Rough figures, taken from calculations and perturbed at random.

Checked the approximate r2SCAN energy to transfer the dopant from the Si₀.₅Ge₀.₅ interior to the interface for Tl in place of Ge or Si at the interface of Si0.5Ge0.5 on Si(111) (1.95×10¹⁴ per cm²) (remark: the alloy is an ordered stand-in) and got 0.03 eV.
Going by approximate HSE06, the migration barrier in the (0 0 1) plane for interstitial beryllium (Beᵢ) diffusion in hexagonal boron nitride (charge state +2) should be 0.0 eV.
The predicted valence band discontinuity ΔE_v (positive if higher in MoSi₂N₄) for a vertical Sb₂Te₃/MoSi₂N₄ heterostructure of monolayers (remark: this method failed a lab check: barrier for holes), using approximate r2SCAN+rVV10 with HSE06 band edges, is -1.14 eV.
Here the E(dopant in Al₀.₅Ga₀.₅As) − E(dopant in GaAs) for substitutional Te on the As site at the Al₀.₅Ga₀.₅As/GaAs(001) interface (1.56×10¹⁴ cm⁻²) is given by approximate HSE06 as 0.10 eV.
The approximate r2SCAN+rVV10 with HSE06 band edges prediction for the conduction band discontinuity ΔE_c (positive if higher in ZrNBr) of a vertical ZrNBr/Bi₂Te₃ heterostructure of monolayers is -0.01 eV.
If approximate r2SCAN is used for the vacancy-vacancy pair (v_O–v_Zr) in monoclinic zirconium(IV) oxide (P2₁/c), the resulting minimum energy found with respect to the nearest pair for charge -2 and defect–defect distance 4.57 Å is 1.9 eV.
We report the approximate r2SCAN+rVV10 with HSE06 band edges Schottky barrier to the conduction band for cubic InTe(100)/tetragonal LaOF(001) (remark: this method failed a lab check: a barrier's change between two metals on one substrate) as 3.36 eV.
For the platinum-sulfur pair (Pt_Si–S_Si) in diamond cubic elemental silicon, the approximate HSE06 pair binding energy (energy cost of separating the pair) for neutral defects is 1.87 eV.
With approximate r2SCAN+rVV10 with HSE06 band edges, the Schottky barrier to the valence band for ZrSe₂ monolayer supported on Pb(111) (remark: this method failed a lab check: a barrier's change between two contacts, against spectra) is 0.51 eV.
Within the approximate r2SCAN approximation, the energy to transfer the dopant from the In₀.₅Ga₀.₅P interior to the interface for substitutional Bi on the P site at the In₀.₅Al₀.₅P/In₀.₅Ga₀.₅P(001) interface (1.55×10¹⁴ cm⁻²) takes the value 0.0 eV.
Approximate HSE06 migration barrier in all three dimensions for interstitial ruthenium (Ruᵢ) diffusion in anatase titanium(IV) oxide (charge state +4, unpaired electrons: 2): about 1.45 eV.
